Rough figures, taken from calculations and perturbed at random.

Density functional theory with approximate DFT (r2SCAN) puts the maximum E_saddle among steps that move the dopant for V(Ag)-mediated Zn(Ag) diffusion in metallic silver (Ag) (No. 225, fcc) at about 0.64 eV.
Our approximate hybrid DFT (HSE06) estimate of the maximum E_saddle among steps that move the dopant for V(O)-mediated F(O) diffusion in hafnium(IV) oxide (HfO2) (No. 29, polar orthorhombic, 1+ charge state) (remark: At the highest saddle the closed shell isn't the lowest electronic state; If the spin changes on the way, to 2 unpaired electrons, the barrier in r2SCAN could be as low as 2.42 eV; If the spin changes on the way, to 2 unpaired electrons, the barrier in HSE06 could be as low as 2.57 eV; In r2SCAN, in the smaller cell, this record's own spin lies at only 1.73 eV at the highest saddle of the path with 2 unpaired electrons) is 2.4 eV.
Approximate DFT (r2SCAN) puts the maximum E_saddle among steps that move the dopant for V(Si)-mediated Al(Si) diffusion in carborundum (SiC) (No. 186, 4H, 1- charge state, unpaired electrons: 2) at 3.30 eV.
When V(Te)-mediated P(Te) diffusion in zinc telluride (ZnTe) (No. 216, zinc-blende, 1+ charge state) is treated with approximate DFT (r2SCAN), the maximum E_saddle among steps that move the dopant is about 2.63 eV.
The approximate DFT (r2SCAN) value of the maximum E_saddle among steps that move the dopant for V(Zn)-mediated Ti(Zn) diffusion in zinc telluride (ZnTe) (No. 216, zinc-blende, neutral charge state) is 0.77 eV.
Evaluating the maximum E_saddle among steps that move the dopant for V(O)-mediated F(O) diffusion in aluminum(III) oxide (Al2O3) (No. 167, corundum, 3+ charge state) (remark: The guest and the vacancy have formal charges of one sign, so they may repel, and be kept together only by the definition) with approximate hybrid DFT (HSE06) gives 1.4 eV.
With approximate DFT (r2SCAN), the maximum E_saddle among steps that move the dopant for S migration by the vacancy mechanism in SnO (P4/nmm, tetragonal, on O's site, paired with a vacancy of O, charge +2) is about 0.36 eV.
For reference, the approximate DFT (r2SCAN) maximum E_saddle among steps that move the dopant for V(W)-mediated Zn(W) diffusion in wolfram (W) (No. 229, bcc) is 0.59 eV.
Approximate DFT (r2SCAN) maximum E_saddle among steps that move the dopant for V(N)-mediated O(N) diffusion in zirconium(III) nitride (ZrN) (No. 225, rock-salt): 1.8 eV.
Density functional theory with approximate DFT (r2SCAN) puts the maximum E_saddle among steps that move the dopant for V(Zn)-mediated Mg(Zn) diffusion in zinc telluride (ZnTe) (No. 216, zinc-blende, 2- charge state) at about 0.36 eV.
In approximate DFT (r2SCAN), the maximum E_saddle among steps that move the dopant associated with V(O)-mediated C(O) diffusion in hafnium(IV) oxide (HfO2) (No. 29, polar orthorhombic, neutral charge state) is 1.8 eV.
Using approximate hybrid DFT (HSE06), we find that the maximum E_saddle among steps that move the dopant for C migration by the vacancy mechanism in SiO2 (P3221, α-quartz, on O's site, paired with a vacancy of O, charge -2) (remark: The r2SCAN search in the smaller supercell gave a path whose top lies 0.4 eV above this path's highest saddle in that same cell; In r2SCAN a form with the empty site further from the guest, or the host further rearranged, lies up to 0.8 eV below the lowest compact form; The r2SCAN search in 72 sites also met a path whose top is at only about 4.2 eV; The lowest form's or the saddle's largest moves, in the smaller cell and then in HSE06, add up to over 0.8 Å, so HSE06's value is less sure) is 4.44 eV.
For reference, the approximate hybrid DFT (HSE06) maximum E_saddle among steps that move the dopant for V(N)-mediated P(N) diffusion in boron nitride (BN) (No. 194, hexagonal, 1+ charge state) is about 4.70 eV.
For V(Al)-mediated Fe(Al) diffusion in aluminum(III) oxide (Al2O3) (No. 167, corundum, 3- charge state, unpaired electrons: 5) (remark: 1 of the search's elastic bands or relaxations gave no result, which could hide a lower path), the approximate DFT (r2SCAN) maximum E_saddle among steps that move the dopant is about 1.6 eV.
The predicted maximum E_saddle among steps that move the dopant for V(In)-mediated B(In) diffusion in indium monophosphide (InP) (No. 216, zinc-blende, 3- charge state), using approximate DFT (r2SCAN), is about 2.33 eV.
The value we adopt for the approximate DFT (r2SCAN) maximum E_saddle among steps that move the dopant of V(Si)-mediated P(Si) diffusion in titanium disilicide (TiSi2) (No. 70, C54) is about 0.53 eV.
